Surrogate-model predictions

CaHBr(001) (P4/nmm)/BaO(100) (Fm-3m) / ML-estimated r²SCAN+rVV10 / interfacial work of separation: 0.3 J m-2
FeNi$_3$(111) (Pm-3m)/Ti(0001) (P6$_3$/mmc) / ML-estimated r²SCAN+rVV10 / interfacial work of separation: 5.4 J m-2